Q: What does ML-r2SCAN meta-GGA give for the dilute limit of Ru doping in Ga (Fm-3m, no. 225)?
A: The solution enthalpy referenced to the pure solute element is -0.64 eV.

Task: estimate the ML-r2SCAN meta-GGA result for the dilute limit of Ag doping in body-centered cubic Nb.
Answer: solution enthalpy referenced to the pure solute element 0.70 eV

Task: estimate the ML-r2SCAN meta-GGA result for the dilute limit of Ir doping in body-centered cubic Ru.
Answer: solution enthalpy referenced to the pure solute element -0.04 eV

Task: estimate the ML-r2SCAN meta-GGA result for the dilute limit of Zr doping in Sn (I41/amd, no. 141).
Answer: solution enthalpy referenced to the pure solute element 0.24 eV